A fitted model's guesses (not first-principles results)

We ran ML-r²SCAN+U on W<sub>2</sub>Gd<sub>2</sub>O<sub>9</sub> (P2<sub>1</sub>/c, No. 14) (remark: without LO-TO splitting) and found that its highest zone-center phonon is 913 cm-1.
We ran ML-PBEsol+U on Cd<sub>3</sub>MgCl<sub>8</sub> (R-3m, No. 166) (remark: without LO-TO splitting) and found that its highest zone-center phonon is 298 cm-1.
When BaGeAs<sub>4</sub> (P4<sub>2</sub>/nmc, No. 137) is calculated with ML-r²SCAN+rVV10 (remark: without LO-TO splitting), the highest zone-center phonon is 282 cm-1.
When Ga<sub>4</sub>MgGeP<sub>6</sub> (C222, No. 21) is calculated with ML-r²SCAN+rVV10 (remark: without LO-TO splitting), the highest zone-center phonon is 410 cm-1.
We ran ML-r²SCANh on LiSbO<sub>3</sub> (R-3, No. 148) (remark: without LO-TO splitting) and found that its highest zone-center phonon is 688 cm-1.
We ran ML-r²SCAN on MoK<sub>2</sub>As<sub>2</sub>O<sub>9</sub> (P-1, No. 2) (remark: without LO-TO splitting) and found that its highest zone-center phonon is 996 cm-1.
When Mg2ThO4 (Pbam) is calculated with ML-r²SCAN (remark: without LO-TO splitting), the highest zone-center phonon is 659 cm-1.
When CuAg<sub>2</sub>OI<sub>2</sub> (Cmc2<sub>1</sub>, No. 36) is calculated with ML-r²SCAN+rVV10 (remark: without LO-TO splitting), the highest zone-center phonon is 565 cm-1.
We ran ML-r²SCAN on YNdOSe<sub>2</sub> (C2/m, No. 12) (remark: without LO-TO splitting) and found that its highest zone-center phonon is 497 cm-1.
We ran ML-r²SCAN on Ga<sub>12</sub>AgMg<sub>3</sub> (P4/mmm, No. 123) (remark: without LO-TO splitting) and found that its highest zone-center phonon is 240 cm-1.
We ran ML-PBEsol+U on ZnMgSiO<sub>4</sub> (Imma, No. 74) (remark: without LO-TO splitting) and found that its highest zone-center phonon is 816 cm-1.
When NbNiO<sub>3</sub> (R-3, No. 148) is calculated with ML-r²SCAN+U (remark: without LO-TO splitting), the highest zone-center phonon is 710 cm-1.